{"formula": "Ba2MgWO6(110) on top of RbN3(101)", "xc": "ML-r2SCAN+rVV10 with HSE06 band edges", "valence offset (film less substrate) [eV]": -0.25}
{"formula": "a-ZrO2 with a Ru3Ta overlayer", "xc": "ML-r2SCAN meta-GGA", "remark": "a learned potential made the glass", "unrelaxed work of separation [J/m²]": 2.58}
{"formula": "WInN2", "sg": "P-3m1, No. 164", "case": "neutral V_N defect, N-rich regime", "xc": "ML-r2SCAN meta-GGA", "formation energy [eV]": 1.45}
{"formula": "amorphous Ge15Se12Te73", "xc": "ML-r2SCAN with HSE06's shift", "remark": "a learned potential made the glass; this method failed a lab check", "estimated Tauc gap [eV]": 0.67}
{"formula": "a-ScO1.09P0.27 gate dielectric on SiGe", "xc": "ML-r2SCAN with hybrid band edges", "remark": "a learned potential made the glass; this method failed a lab check", "electron barrier [eV]": 1.66}
{"formula": "CrSr2N3", "sg": "P-1, No. 2", "case": "Se_N defect", "xc": "ML-r2SCAN with HSE06 band edges", "remark": "further charges may be stable", "transition level above valence band (+1/0) [eV]": 1.05}
{"formula": "1L-MoSe2 contacted by NiAl(110)", "xc": "ML-r2SCAN+rVV10", "unrelaxed work of separation [J/m²]": 0.74}
{"formula": "silicon tantalum aluminum oxynitride glass (Ta/(Si+Ta+Al) = 0.38, Al/(Si+Ta+Al) = 0.17, N/(N+O) = 0.22)", "xc": "ML-HSE06 hybrid DFT", "remark": "a learned potential made the glass", "estimated gap with tail states [eV]": 3.64}
{"formula": "Rb4AsCl3", "sg": "P21", "case": "Cl migration by the interstitial mechanism, charge: -1, path: the easiest", "xc": "ML-HSE06 on a learned potential's paths", "migration barrier [eV]": 0.34}
{"formula": "Mn6Nb18In3GaMo4", "sg": "F-43m", "xc": "ML-r2SCAN meta-GGA", "formation energy [eV/atom]": -0.03}
{"formula": "Mo", "sg": "Im-3m", "case": "dilute Sn solute", "xc": "ML-r2SCAN meta-GGA", "heat of solution from its element [eV]": 0.58}
{"formula": "Mo4Y3O16F", "sg": "P-1, No. 2", "case": "V_O defect", "xc": "ML-r2SCAN with HSE06 band edges", "remark": "further charges may be stable", "transition level above valence band (+1/0) [eV]": 3.96}
{"formula": "Na4Al3Si3O12I", "sg": "P-43n", "case": "I vacancy", "xc": "ML-r2SCAN with HSE06 band edges", "remark": "further charges may be stable", "transition level above valence band (0/-1) [eV]": 5.08}
{"formula": "TiZnSr2S5", "sg": "Cmc2_1, No. 36", "case": "Al_Zn defect, defect formation energy minimized over growth conditions", "xc": "ML-r2SCAN with HSE06 band edges", "remark": "further charges may be stable", "formation energy with Fermi level in mid gap [eV]": -0.59}
{"formula": "Ge0.17Sb0.03Te0.03S0.77 glass", "xc": "ML-r2SCAN+rVV10", "remark": "a learned potential made the glass", "Young's modulus [GPa]": 12.2}
{"formula": "K2HgO2(001) on top of LiC(011)", "xc": "ML-r2SCAN+rVV10 with HSE06 band edges", "valence offset (film less substrate) [eV]": 0.96}